Rough figures, taken from calculations and perturbed at random

crystal  symmetry  system  theory  remark  (0/1+) charge transition level above the VBM [eV]
HfO₂  Pca2₁  yttrium–lanthanum defect pair (Y(Hf)–La(Hf))  approximate HSE  the host may rearrange around La_Hf–Y_Hf(+1)  0.68